Estimates, from a fitted model

compound | ML-estimated a-axis length [nm]
Cs2In6W (Fm-3m): 0.897
La₃In₀.₉₇Al₀.₀₃NiS₇ (No. 173): 1.031
Zr₂Yb₂O₇ (No. 227): 1.016
Ru₄Y₂Sr₃ (No. 92): 0.782
TlTm₀.₉Er₀.₁Se₂ (No. 166): 0.4190
Pt₂CoMn (No. 123): 0.3257
NdPt0.74Sb1.73Ge0.03 (P4/nmm): 0.4984
V2MnSn0.7Sb0.3 (Fm-3m): 0.690
ordered Cs₁.₅Li₀.₅SO₄ (No. 164): 0.5874
TmZnAsO (R-3m): 0.3885
GaLaSi (No. 191): 0.4257
Pt₂CeB₂N (No. 139): 0.3984
GaRh3 (Pm-3m): 0.3739
HgTi6Cl14 (Pn-3): 0.883
Al6Co21Re2 (Fm-3m): 0.732
Zn₇Ti₈La₂₁C₁₂ (No. 225): 0.814